Estimated by a model fitted to DFT

crystal & theory & work of separation [J/m^2] \\
\hline
Im-3m Na(110) on I4/mmm Hf3Te2(001) & surrogate r2SCAN+rVV10 & 0.57 \\